Estimates, from a fitted model

# ML-estimated volume per atom V₀ [Å³]; ML-estimated formation energy [eV atom⁻¹]; ML-estimated melting temperature [K]
MnOsSb: 18.0, -0.06, 1600
Na3TmNb2O8: 13.7, -2.88, 1500
Co2PBrO4: 14.0, -1.78, 1300
Dy2O7Re2: 12.2, -2.72, 2100
In6H8BrN: 17.2, -0.05, 540
RbGeTaO5: 15.3, -2.53, 1600
Sr2Mg(ClO)2: 18.0, -3.03, 1500
ZrNa2PbSe4: 25, -1.22, 1300
Cs2Li14Ho3O14: 11.6, -2.45, 1500
SmSn6Fe6: 17.4, -0.16, 1300
Ni21Pb6Ga2: 13.4, -0.07, 1200
LaCo0.23Ni0.77O3: 11.5, -2.54, 1800
Sr3TlFeSeS5: 25, -1.50, 1300
R-3m Na4Hg0.9Cd0.1As2: 28, -0.47, 930
BaSiI6: 42, -1.04, 680
Rb2AuGe: 34, -0.32, 820
Li4La2Ti2ZnO10: 11.0, -2.98, 1600
CaB1.85O0.15: 12.8, -0.69, 2100
HfGeTe3: 29, -0.64, 1200
Ho2CuB8Se16: 22, -0.56, 1000
Ag2RbPO4: 15.2, -1.69, 1100
K2Cr3AgSe6: 22, -0.86, 1300
ZnC6O2As4H4: 15.1, -0.02, 600
VH4O2Cl3: 14.1, -1.29, 550